Ga2In21AlSb24 (No. 216) by ML-r2SCAN+rVV10 → direction-averaged coefficient of linear thermal expansion (CLTE) at 300 K 5 10⁻⁶/K